Crystal & Symmetry & System & Functional & Remark & Result \\
\hline
Mg3Sb2 & I41/acd, #142 & (102) surface & ML-r²SCAN & - & VBM depth below vacuum 4.6 eV \\
divanadium hydride/InAlAs2(001) & - & - & ML-r2SCAN with HSE06 band edges & this method failed a lab check & electron barrier height 0.5 eV \\
FeSbO3 & R3m, #160 & - & ML-r2SCAN+U+rVV10 & - & hole eff. mass 2.0 m_e \\
amorphous W0.59Y0.41O2.385 & - & - & ML-r2SCAN+rVV10 & a learned potential made the glass & Young's modulus 55 GPa \\
La6AuRh2 & C2/m & - & ML-r²SCAN & - & estimated electronic band gap 0.0 eV \\
Ca5Zn3Cu3Pd3 & Cmcm, #63 & palladium hopping between interstitial positions, path: the easiest & ML-r2SCAN on a learned potential's paths & - & migration barrier 0.6 eV \\
YGa3HgMo8S20 & Imma, #74 & - & ML-DD-r2SCANH with spin-orbit coupling & - & estimated electronic band gap 1.2 eV \\
amorphous Ga0.13Ge0.1Si0.08Se0.69 & - & - & ML-HSE06 & a learned potential made the glass & estimated band gap excluding tail states 2.2 eV \\